Formula; Symmetry; Method; Ionization potential (IP) [eV]
Cs2TeGeCl6(111) slab; Fm-3m, No. 225; ML-r²SCAN; 5.44
Lu6SO12(0001) slab; R-3, No. 148; ML-r²SCAN; 6.12